Compound; Theory; Remark; eWF [eV]
HfO2 with a Ga3W metal gate; ML-r2SCAN; "a learned potential made the glass; this method failed a lab check"; 3.90
SiO2 with a crystalline ZrN metal gate; ML-r2SCAN; "a learned potential made the glass; this method failed a lab check"; 3.12